Formula, Symmetry, Case, Method, Surface energy γ [J m-2]
chromium oxide CrO3, R3c, (02-21) surface, ML-DFT-r2SCAN, 0.19
Sm3AlC, Pm-3m, (110) surface, ML-DFT-PBEsol, 1.16